At the ML-r²SCAN+rVV10 level, AuLa4Y3Te8 [R-3m, No. 166] shows an absorptive part of the interband relative permittivity at 0.75 eV of 17.7.
At the ML-r²SCAN level, Nb2CoAg [P4/mmm] shows an absorptive part of the interband relative permittivity at 0.75 eV of 57.
According to ML-r²SCAN+rVV10, Si4AsS5 [I4/m, No. 87] has an absorptive part of the interband relative permittivity at 0.75 eV of 10.4.
At the ML-r²SCAN level, Zr6Mn7In5Fe2 [Ibam, No. 72] shows an absorptive part of the interband relative permittivity at 0.75 eV of 44.0.
At the ML-r²SCAN level, Fe3TlO2 [Pmmn, No. 59] shows an absorptive part of the interband relative permittivity at 0.75 eV of 17.3.
According to ML-r²SCAN, CoNi10Si2 [P4/nmm] has an absorptive part of the interband relative permittivity at 0.75 eV of 73.
At the ML-r²SCAN level, LaCo5PdP2 [P4/mmm, No. 123] shows an absorptive part of the interband relative permittivity at 0.75 eV of 45.4.
At the ML-r²SCAN level, TiNbCrMn [F-43m] shows an absorptive part of the interband relative permittivity at 0.75 eV of 27.1.
At the ML-r²SCAN level, Ru5Ag4Zn [I-42m, No. 121] shows an absorptive part of the interband relative permittivity at 0.75 eV of 63.
According to ML-r²SCAN, SrPt2Ga [Cmcm, No. 63] has an absorptive part of the interband relative permittivity at 0.75 eV of 34.4.
According to ML-r²SCAN, CaAu11Sn [C2/m, No. 12] has an absorptive part of the interband relative permittivity at 0.75 eV of 69.
At the ML-r²SCAN level, AuNi2Zn [C2/m] shows an absorptive part of the interband relative permittivity at 0.75 eV of 42.4.
According to ML-r²SCAN, MgBGe [Pnma, No. 62] has an absorptive part of the interband relative permittivity at 0.75 eV of 15.9.
According to ML-r²SCAN, Sr2Zn2GeSi [P-6m2] has an absorptive part of the interband relative permittivity at 0.75 eV of 2.50.
At the ML-r²SCAN level, Mg8Ga2Si [C2/m] shows an absorptive part of the interband relative permittivity at 0.75 eV of 34.0.
According to ML-r²SCAN+rVV10, ordered ErTe0.5S0.5 [Pbam, No. 55] has an absorptive part of the interband relative permittivity at 0.75 eV of 31.8.
At the ML-r²SCAN level, Cu2VTe4 [P-42m, No. 111] shows an absorptive part of the interband relative permittivity at 0.75 eV of 5.2.
At the ML-r²SCAN level, ScPd9Al2 [P4/mmm, No. 123] shows an absorptive part of the interband relative permittivity at 0.75 eV of 43.6.
At the ML-r²SCAN level, La2Pt4Zn3Ga [P-4m2, No. 115] shows an absorptive part of the interband relative permittivity at 0.75 eV of 56.
At the ML-r²SCAN level, PdZn2Au3 [P-1] shows an absorptive part of the interband relative permittivity at 0.75 eV of 43.3.
At the ML-r²SCAN level, LaYRu4Si4 [Cmmm, No. 65] shows an absorptive part of the interband relative permittivity at 0.75 eV of 32.5.
According to ML-r²SCAN, SrIn2Pd4 [Cmmm] has an absorptive part of the interband relative permittivity at 0.75 eV of 38.5.
According to ML-r²SCAN, Zn3In2O4 [P-3m1] has an absorptive part of the interband relative permittivity at 0.75 eV of 3.20.
At the ML-r²SCAN level, Ca2RhIr3As4 [P-4m2, No. 115] shows an absorptive part of the interband relative permittivity at 0.75 eV of 42.3.
According to ML-r²SCAN, SrCu6Ga6 [Immm, No. 71] has an absorptive part of the interband relative permittivity at 0.75 eV of 61.
At the ML-r²SCAN level, Mg2NiZn [P4222] shows an absorptive part of the interband relative permittivity at 0.75 eV of 51.
According to ML-r²SCAN, Mn4Pt15Zn [P4/mmm] has an absorptive part of the interband relative permittivity at 0.75 eV of 51.1.
At the ML-r²SCAN level, Sc5Mo6Pd7Rh6 [Pm, No. 6] shows an absorptive part of the interband relative permittivity at 0.75 eV of 57.
According to ML-r²SCAN, Ag6Pt [R-3m, No. 166] has an absorptive part of the interband relative permittivity at 0.75 eV of 27.3.
At the ML-r²SCAN level, TaCuGaAl [Pmmm, No. 47] shows an absorptive part of the interband relative permittivity at 0.75 eV of 15.1.
At the ML-r²SCAN level, SnTaRh4 [C2/m] shows an absorptive part of the interband relative permittivity at 0.75 eV of 46.3.
At the ML-r²SCAN level, Re12NiPd3 [P42/mmc, No. 131] shows an absorptive part of the interband relative permittivity at 0.75 eV of 94.